# Predictions of a model fitted to DFT for possibly hypothetical materials

* a-S-Sb (28 at.% Sb, balance S): ML-r²SCAN with HSE06's shift (remark: a learned potential made the glass; this method failed a lab check) predicted Tauc gap 1.8 eV
* amorphous Al60Hf33Zr7 oxide: ML-r²SCAN with HSE06's shift (remark: a learned potential made the glass; this method failed a lab check) predicted Tauc gap 5.7 eV